Estimated by a model fitted to DFT

Compound & Theory & Work of interfacial separation [J/m^2] \\
\hline
ScB12(111) (Fm-3m)/PtTe(0001) (R-3m) & ML-estimated r²SCAN+rVV10 & 1.15 \\
Ca3SiO(100) (Pnma)/MgF2(110) (P4_2/mnm) & ML-estimated r²SCAN+rVV10 & 0.81 \\
Pnma BaCu2S2(100) on R-3c Al6Ge5(10-11) & ML-estimated r²SCAN+rVV10 & 1.64 \\
Ti(10-11) (P6_3/mmc)/Ni3P(110) (I-4) & ML-estimated r²SCAN+rVV10 & 4.25 \\